Formula; Theory; Remark; Valence-band offset (β-Al1.5Ga0.5O3 minus β-Al1.25Ga0.75O3) [eV]
β-(AlxGa1−x)2O3 (x = 0.75)/β-(AlxGa1−x)2O3 (x = 0.625) heterojunction, (−201) orientation, at the in-plane lattice constant of β-Al0.25Ga1.75O3; an ML model of a dielectric-dependent hybrid+SOC; this method failed a lab check; -0.1